Estimates for ideal, clean interfaces

estimated r2SCAN+rVV10 predicts that Ccce AuSn4(001) on Im-3m W(111) has a W_sep of 3.15 J m⁻². estimated r2SCAN+rVV10 predicts that a film of Co₂Al₉(001) [P2₁/c] on gold(111) [Fm3̄m] has a W_sep of 2.79 J m⁻².